Predictions of a model fitted to DFT (not simulated directly):

When BiPO4 (P21/c) is calculated with ML-HSE06, the estimated Eg is 5.36 eV.
When monoclinic Sr2Ca2Nd2CdO11 (C2/c) is calculated with ML-HSE06 (remark: 4f levels left out), the estimated Eg is 4.33 eV.
When monoclinic BiAuMo2O8 (C2/m) is calculated with ML-HSE06, the estimated Eg is 2.90 eV.
We ran ML-HSE06 on trigonal EuPtGaSi5As2 (P-3m1) and found that its estimated Eg is 0.00 eV.
We ran ML-HSE06 on orthorhombic GeC (Ima2) and found that its estimated Eg is 2.52 eV.
When monoclinic NaLi2Sr2InAs2Te2 (P2_1/c) is calculated with ML-HSE06, the estimated Eg is 1.86 eV.
We ran ML-HSE06 on trigonal Y2HfF6 (P-3m1) and found that its estimated Eg is 1.11 eV.
We ran ML-HSE06 on monoclinic RbTl2V8S14 (C2/m) and found that its estimated Eg is 0.76 eV.
When monoclinic Sr5HfMn2O9 (P2_1) is calculated with an ML model of an optimally tuned hybrid with spin-orbit coupling, the estimated Eg is 4.16 eV.
We ran ML-HSE06 on BaMg3Ga2Co6Ni14 (P3m1) and found that its estimated Eg is 0.00 eV.
When cubic Ta2Ti4NbBi8Au3 (F-43m) is calculated with ML-HSE06, the estimated Eg is 0.51 eV.
We ran ML-HSE06 on Y24Al7RhO48 (P1) and found that its estimated Eg is 3.10 eV.
When Ba4W2O (P21/m) is calculated with ML-HSE06, the estimated Eg is 0.00 eV.
When tetragonal CuScTeO6 (P4_2nm) is calculated with ML-HSE06, the estimated Eg is 2.23 eV.
When trigonal BeGeN2 (P3m1) is calculated with ML-HSE06, the estimated Eg is 3.54 eV.
When KSc2CuTe4 (Pmna) is calculated with ML-DD-r²SCANH, the estimated Eg is 1.08 eV.
We ran ML-HSE06 on trigonal V3Mg2O8 (P3) and found that its estimated Eg is 2.50 eV.
When trigonal Tl2TeO3 (P-3) is calculated with ML-HSE06, the estimated Eg is 2.90 eV.
When triclinic Cs6Rb2P4PdPt3 (P-1) is calculated with ML-HSE06, the estimated Eg is 0.67 eV.
When triclinic Mg5Ta4O15 (P1) is calculated with ML-HSE06, the estimated Eg is 5.26 eV.
We ran ML-GW (G0W0@r²SCAN) on triclinic LaPS4 (P-1) and found that its estimated Eg is 3.92 eV.
When PdAl4S8 (C2/m) is calculated with ML-HSE06, the estimated Eg is 0.95 eV.
We ran ML-HSE06 on CH4N3K (Pnma) and found that its estimated Eg is 5.59 eV.
We ran ML-HSE06 with spin-orbit coupling on rhombohedral GaSn64 (R-3m) and found that its estimated Eg is 0.00 eV.